Estimates for ideal, clean interfaces

Compound; Functional; Remark; Work of separation [J/m²]
Ti2O(01-11) (P-3m1)/ZnSe(100) (F-43m) stack; estimated r²SCAN+rVV10; this method failed a lab check: work of separation; 1.67
Fm-3m NdSe(100) on Pm-3m YMg(100); estimated r²SCAN+rVV10; -; 1.28